# Learned estimates of DFT results for known or invented materials (not simulated directly)

Calculations on a vacant Se site (VSe) in CaCuLaSSe2 [No. 63] with ML-r2SCAN+rVV10 with HSE06 band edges (remark: further charges may be stable) yield a transition level above valence band (0/-1) of 2.01 eV.
With ML-r2SCAN, we obtain for a neutral vacant N site (VN) in NSZr2 [No. 194] (N-rich) a formation energy of 3.68 eV.
Calculations on a (01-12)-oriented surface of Al2BaGe2 [No. 164] with an ML model of the study of adsorption in HSE06 (starting from r2SCAN+rVV10's structures) yield an adsorption energy of CO by HSE06 of -0.56 eV.
Calculations on amorphous C37H42Sr15Fe6 at 2.207 g/cm³ with ML-r2SCAN+rVV10 (remark: a learned potential made the glass) yield a formation energy of -0.26 eV/atom.
With ML-r2SCAN+U and HSE06, we obtain for Cr3FeMn2O8 [No. 166] a static dielectric constant of 10.8.
With ML-r2SCAN, we obtain for HfSi3Ge6Te2O24 [P21/c] a shear modulus of 69 GPa.
With ML-r2SCAN, we obtain for Cs2IO6Rb3 [No. 12] a mean electron effective mass of 0.49 electron masses.
Calculations on CuGaSc [No. 189] with ML-r2SCAN yield a bulk modulus of 108 GPa.
Calculations on the cubic VH2(111)/rhombohedral Ga2O3(0001) interface with ML-r2SCAN+rVV10 with HSE06 band edges (remark: this method failed a lab check) yield an electron barrier of 1.45 eV.
Calculations on a film of cubic MgTe2(100) on monoclinic InTaO4(010) with ML-r2SCAN+rVV10 with HSE06 band edges yield a valence offset (film less substrate) of 3.10 eV.
With ML-r2SCAN, we obtain for LaY2Cu4Ge4 [Immm] a plasma frequency of 3.07 eV.
Calculations on Cr4In4Mo7O32Ta [No. 164] with ML-r2SCAN+U yield a hole mass of 6.4 m_e.
With ML-r2SCAN+U, we obtain for MgO3Sr [No. 148] a hole mass of 3.7 m_e.
With ML-r2SCAN+rVV10 with HSE06 band edges, we obtain for the hexagonal V2AlC(0001)/tetragonal BaSrTi2O6(110) [perovskite (100)] interface (remark: this method failed a lab check) an electron barrier of 0.15 eV.
Calculations on LaSi2Te [No. 13] with ML-r2SCAN yield an estimated band gap of 0.00 eV.
Calculations on a vacant La site (VLa) in La2O7SbY [No. 74] (in the growth that favours it most) with ML-r2SCAN with HSE06 band edges (remark: further charges may be stable) yield a formation energy with Fermi level in mid gap of 1.75 eV.
Calculations on MnNi2STe4Y4 [No. 156] with ML-r2SCAN+rVV10 yield a plasma frequency of 1.44 eV.
Calculations on Te on the Cd site (TeCd) in Cd2Rb4S3Te3 [No. 156] with ML-r2SCAN+rVV10 with HSE06 band edges (remark: further charges may be stable) yield a transition level above valence band (+1/0) of 0.23 eV.
With ML-HSE06, we obtain for a (1-11)-oriented surface of As2S4Sr [No. 1] (from the bulk band edges) an ionization potential of 5.84 eV.
Calculations on amorphous Er0.7Zn0.3O1.35 on a SiGe3 substrate with ML-r2SCAN with hybrid band edges (remark: a learned potential made the glass; this method failed a lab check; 4f levels left out) yield an electron barrier of 1.68 eV.
With ML-r2SCAN, we obtain for a (1-10)-oriented surface of Al8Mg8N7O8Sb [No. 1] an ionization potential of 4.11 eV.
With ML-HSE06+SOC, we obtain for InxAl1−xAs (x = 0.8125)/In0.3125Al0.25Ga0.4375As on Zn0.625Cd0.375Se(001) (remark: this method failed a lab check) an electron barrier from the first layer into the second of 0.28 eV.
With ML-r2SCAN, we obtain for C2TiZr [No. 156] a bulk modulus of 231 GPa.
With an ML model of the study of adsorption in HSE06 (starting from r2SCAN's structures), we obtain for a (100)-oriented surface of CaCuLa [No. 107] an adsorption energy of CO by HSE06 of -2.49 eV.